Surrogate-model predictions

formula; space group; case; functional; remark; result
sapphire (Al2O3); -; single Fe interstitial with an interstitial Fe atom as its nearest neighbour; surrogate HSE06; shallow levels aren't counted; 0/-1 ionization level above the VBM 8.06 eV
HfZrO4; Pc; Al substituting for Hf next to Sr on the Zr site, an ordered alloy; estimated HSE06; -; charge-neutral pair binding energy 1.39 eV
4H-SiC; -; Ti on C's site next to interstitial C; ML-estimated HSE06; -; binding energy with pair and constituents neutral 1.3 eV
zinc-blende GaAs; -; nearest-neighbour configuration of substitutional Mg on the Ga site and Mg substituting for Ga; surrogate HSE06; -; energy released by the reaction Mg_Ga(-1) + Mg_Ga(-1) → Mg_Ga–Mg_Ga(-2) -0.32 eV
zinc-blende GaP; F-43m; complex of substitutional Hf on the Ga site and N substituting for P at nearest-neighbour separation; ML-HSE06; shallow levels aren't counted; thermodynamic charge transition level (0/-1) from the valence band 2.06 eV
zinc-blende SiGe; -; Ga on Si's site next to Pd on Ge's site, an ordered alloy; estimated HSE06; shallow levels aren't counted; 0/-1 level, VBM-referenced 0.45 eV
tetragonal SrTiO3; -; Mn at an interstitial site adjacent to one Nb atom in place of a host Ti atom; estimated HSE06; -; energy released by the reaction Nb_Ti(+1) + Mn_i(+4) → Nb_Ti–Mn_i(+5) -0.13 eV
BAs; F-43m; substitutional Re on the B sublattice diffusing with a B vacancy carrying total charge +1, zinc-blende; ML-estimated HSE06; -; migration energy 4.19 eV
anatase TiO2; -; N_i defect paired with the N-on-O substitution at nearest-neighbour distance; surrogate HSE06; shallow levels aren't counted; transition level for +2/0 relative to the VBM 2.24 eV
Sc2O3; Ia-3; Sb migration by the interstitial mechanism, bixbyite, charge +3; surrogate r2SCAN; -; rate-limiting migration barrier 1.83 eV
monoclinic HfO2; -; nearest-neighbor pair of an iron atom at an interstitial site and sulfur replacing an oxygen atom; estimated HSE06; -; complex binding energy with E_F at the host's own trapped hole's level -4.91 eV
fcc Pt; -; Pd_Pt–V_Pt complex; ML-estimated r2SCAN; -; migration barrier 1.39 eV
SnO; -; Mn_int carrying total charge +2, tetragonal; ML-r2SCAN; -; migration enthalpy 0.59 eV
ZnS; F-43m; migration of interstitial ruthenium, zinc-blende, charge +4; estimated HSE06; -; migration barrier 1.68 eV
alpha-quartz GeO2; P3121; Fe on Ge's site next to Mg on Ge's site; ML-estimated HSE06; shallow levels aren't counted; energy of the 0/-1 transition below the conduction band bottom 2.72 eV
Si; -; diffusing Se interstitials with charge 0, diamond-cubic; estimated r2SCAN; -; migration barrier 1.36 eV
NiSi; Pnma; vacancy-assisted Br on Ni sites (with V_Ni), orthorhombic; ML-estimated r2SCAN; -; long-range migration barrier 2.32 eV
β-Ga2O3; -; -2 state of O-site C with an adjacent O vacancy; estimated HSE06; -; hopping barrier for long-range diffusion 3.79 eV
wurtzite ZnO; -; -2 state of C_Zn bound to a nearest-neighbour Zn vacancy; ML-r2SCAN; -; activation energy for migration 2.2 eV
zinc-blende ZnSe; -; Sr_Zn bound to a nearest-neighbour Zn vacancy [-2]; ML-r2SCAN; -; migration energy 1.84 eV
zircon, ZrSiO4; -; B on Zr's site next to Nb on Si's site; surrogate HSE06; shallow levels aren't counted; ε(+1/0) referenced to the valence band edge 0.67 eV
wurtzite GaN; P63mc; La substituting for Ga next to a missing N atom; ML-predicted HSE06; shallow levels aren't counted; ε(+2/+1) measured down from the conduction band edge 2.55 eV
diamond; -; Ni interstitial, q = +2; ML-r2SCAN; -; energy barrier for diffusion (excluding formation) 1.05 eV
CaF2; Fm-3m; vacancy-mediated Si diffusion, fluorite-type, on Ca's site, paired with a vacancy of Ca, charge -2; ML-r2SCAN; -; activation energy for migration 1.73 eV
rutile SnO2; P42/mnm; nearest-neighbour pair of Zn on the Sn sublattice and one P atom in place of a host O atom; ML-HSE06; -; binding energy of the neutral pair 3.91 eV
zinc-blende CdTe; -; I on the Te site paired with a Cr interstitial; estimated HSE06; shallow levels aren't counted; E(+2/+1) − E_VBM 0.55 eV
rock-salt MgO; -; first-neighbour pair formed by K at an interstitial site and the Zr-on-Mg substitution; ML-HSE06; -; binding energy of the neutral pair 0.52 eV
Si3N4; -; Sn_i in charge state +1, β-phase; ML-r2SCAN; -; diffusion barrier 0.14 eV
2H-WSe2; P63/mmc; Cl substituting for Se and substitutional Be on the W site side by side; ML-HSE06; shallow levels aren't counted; -1/-2 ionization level above the VBM 0.71 eV
bulk 2H-WS2; -; Fe atom at an interstitial site beside Al substituting for W; surrogate HSE06; shallow levels aren't counted; energy of the 0/-1 transition above the valence band top 0.09 eV
crystalline InGaZnO4, with Ga and Zn ordered in rows; -; nearest-neighbour pair of substitutional Si on the Zn site and Cd at a site normally held by In; surrogate HSE06; -; complex binding energy for total charge +2 0.21 eV
diamond-cubic Ge; Fd-3m; Mg on Ge's site next to interstitial N; ML-HSE06; -; E_B (neutral) 1.54 eV